| compound | symmetry | system | method | remark | result |
|---|---|---|---|---|---|
| tetragonal Mg$_4$PdRh | I422, no. 97 | - | ML-r²SCAN | - | plasma frequency 5.02 eV |
| monoclinic Ca$_4$Pt | C2/m, no. 12 | - | ML-r²SCAN | - | phonon-limited resistivity at 300 K 20.2 μΩ cm |
| P2/c ZnWO4(110) on Pm-3m Ca3PN(100) | - | - | ML-r2SCAN+rVV10 | this method failed a lab check | work of separation 1.81 J/m² |
| monoclinic F$_{11}$Hg$_5$Tl | C2/m, no. 12 | - | ML-r2SCAN+rVV10 | - | electron effective mass 0.77 electron masses |
| In$_{0.3125}$Al$_{0.6875}$Sb/In$_{0.875}$Ga$_{0.125}$As$_{0.75}$Sb$_{0.25}$ interface, (001) orientation, at the in-plane lattice constant of InAs | - | - | ML-HSE06+SOC | this method failed a lab check | electron barrier from the first layer into the second -1.28 eV |
| Tl2SrTe2 | R-3m | (0001) surface | ML-r²SCAN | - | surface energy 0.09 J/m² |
| tetragonal As$_3$C$_4$Mg$_4$Sc$_2$Te$_8$ | P4$_2$/mnm, no. 136 | Te and Sc on each other's sites, charge: 0 | ML-r²SCAN | - | energy to exchange two nearby atoms 3.33 eV |
| amorphous In83Pb9Sr8 oxide | - | - | ML-r2SCAN+rVV10 | a learned potential made the glass | formation energy -1.87 eV/atom |
| hexagonal Ag (silver) | P6$_3$/mmc, no. 194 | dilute Hf solute | ML-r²SCAN | - | heat of solution from its element 0.69 eV |
| Sr2CaSi2O7 | P-421m | - | ML-HSE06 with spin-orbit coupling where it matters, over all directions | - | electron effective mass 0.48 electron masses |
| triclinic BaCa$_2$MoO$_6$ | P-1, no. 2 | - | ML-r²SCAN | - | electronic permittivity by r2SCAN 3.98 |
| Ca | Im-3m | dilute S solute | ML-r²SCAN | - | heat of solution from its element -2.81 eV |